Estimated by a model fitted to DFT

We ran ML-estimated HSE06 on a N_i interstitial beside selenium replacing an oxygen atom in monoclinic HfO2 (remark: shallow levels aren't counted) and found that its +3/+2 thermodynamic level (from VBM) is 1.73 eV.